formula & space group & method & r2SCAN+SOC band gap [eV] \\
\hline
orthorhombic CaBe$_2$Ti$_2$O$_7$ & No. 44 & ML-r2SCAN + spin-orbit coupling & 2.98 \\
monoclinic C$_2$H$_8$INS & No. 14 & ML-r2SCAN + spin-orbit coupling & 4.05 \\
TlBaI3 & Pnma & ML-r2SCAN + spin-orbit coupling & 3.14 \\
cubic In$_4$GeSe$_4$ & No. 205 & ML-r2SCAN + spin-orbit coupling & 1.16 \\
orthorhombic ScAlTe$_3$ & No. 40 & ML-r2SCAN + spin-orbit coupling & 0.84 \\
monoclinic Zn$_2$P$_2$S$_6$ & No. 12 & ML-r2SCAN + spin-orbit coupling & 2.62 \\
monoclinic Ba$_3$As$_2$S$_8$ & No. 8 & ML-r2SCAN + spin-orbit coupling & 1.78 \\
monoclinic SbZr$_3$F$_{15}$ & No. 15 & ML-r2SCAN + spin-orbit coupling & 4.98 \\
orthorhombic C$_6$H$_4$CuN$_4$O$_2$ & No. 19 & ML-r2SCAN + spin-orbit coupling & 1.41 \\
monoclinic AcMg$_2$BN$_2$O$_2$ & No. 5 & ML-r2SCAN + spin-orbit coupling & 2.36 \\
triclinic C$_{17}$Na$_{15}$BrO$_4$ & No. 2 & ML-r2SCAN + spin-orbit coupling & 1.85 \\
monoclinic C$_{14}$H$_{12}$F$_2$ZnO$_6$ & No. 14 & ML-r2SCAN + spin-orbit coupling & 3.43 \\